Q: What does ML-DFT (r2SCAN) give for Ca$_{5}$CuO$_{6}$ [C2/m]?
A: The hole effective mass is 11.7 mₑ.

Q: What does ML-DFT (r2SCAN) give for Sc$_{4}$Ga$_{3}$C$_{2}$ [I4/mmm]?
A: The shear modulus G is 70 GPa.